# Surrogate-model predictions for possibly hypothetical materials

(100)-oriented KNbTe<sub>4</sub>W<sub>6</sub>S<sub>10</sub> surface [P-1, triclinic] by ML-r²SCAN+rVV10 → IP 3.92 eV
(001)-oriented BaCa<sub>2</sub>AlP<sub>3</sub> surface [Cmce, orthorhombic] by ML-r²SCAN+rVV10 → IP 3.23 eV
C2H9AgN2O2 [P21/c], (001) surface by ML-r²SCAN+rVV10 → IP 5.01 eV
(11-20)-oriented ZnGaAsS surface [R3m, rhombohedral] by ML-r2SCAN → IP 5.53 eV